According to ML-r2SCAN+rVV10, a neutral Ca-site vacancy in Ca₃I₅ (space group C2/m, #12) (Ca-rich conditions) has a defect formation enthalpy ΔHf of 1.41 eV.
According to ML-r2SCANh, a neutral S-site vacancy in sodium yttrium sulfide (space group R-3m, #166) (S-rich conditions) has a defect formation enthalpy ΔHf of 5.20 eV.
According to ML-r2SCAN, a neutral Cu vacancy in Cu2HgGeS4 (space group Pc) (Cu-rich) has a defect formation enthalpy ΔHf of 0.49 eV.
According to ML-r2SCAN, a neutral Se-site vacancy in La₁₂BiBe₃Al₅Se₂₇ (space group P3, #143) (Se-rich conditions) has a defect formation enthalpy ΔHf of 3.33 eV.
At the ML-r2SCAN level, a neutral Y-site vacancy in Y₂₁Cu₆Al₂₅Ge₂ (space group Pmmm, #47) (Y-rich conditions) shows a defect formation enthalpy ΔHf of 2.00 eV.
According to ML-r2SCAN, a neutral Ca-site vacancy in β-calcium tetraborate (Ca-rich conditions) has a defect formation enthalpy ΔHf of 11.25 eV.
According to ML-r2SCAN, a neutral P vacancy in La3SbPN (space group P21) (P-rich) has a defect formation enthalpy ΔHf of 3.34 eV.
According to ML-r2SCAN, a neutral Ba-site vacancy in BaYPd₄Al₂ (space group P-6m2, #187) (Ba-rich conditions) has a defect formation enthalpy ΔHf of 2.98 eV.
At the ML-r2SCAN level, a neutral O-site vacancy in Sm₂WO₆ (space group P2₁2₁2₁, #19) (O-rich conditions) shows a defect formation enthalpy ΔHf of 5.69 eV.
According to ML-r2SCAN+rVV10, a neutral S vacancy in Y2TiS5 (space group Pnma) (S-rich) has a defect formation enthalpy ΔHf of 2.99 eV.
At the ML-r2SCAN+rVV10 level, a neutral S vacancy in Mg2ZnS3 (space group Cmc21) (S-rich) shows a defect formation enthalpy ΔHf of 4.36 eV.
According to ML-r2SCAN, a neutral N-site vacancy in C₂H₂CdIN₃S (space group Pbcn, #60) (N-rich conditions) has a defect formation enthalpy ΔHf of 2.38 eV.